Estimates from a network trained on simulations for known or invented materials:

Cd4OS3 (Pmn21), N on S's site, in the growth that favours it most by ML-r2SCAN with HSE06 band edges (remark: further charges may be stable) -> defect formation energy at the valence band maximum (q = 0) 3.39 eV